formula, symmetry, theory, high-frequency dielectric constant
K8RbGa7Te16, Cm, ML-HSE06, 5.6
MgBaS2, Cmme, ML-HSEsol, 4.4